Q: What does ML-r²SCAN with HSE06's shift give for amorphous 67.8SiO₂-14.9Nb₂O₅-17.2WO₃ (mol%) (remark: a learned potential made the glass; this method failed a lab check)?
A: The predicted E_Tauc is 4.45 eV.